Machine-learning estimates, not calculations

compound; case; theory; binding energy evaluated at mid-gap [eV]
m-HfO2; B on Hf's site next to interstitial C; ML-predicted HSE06; 3.78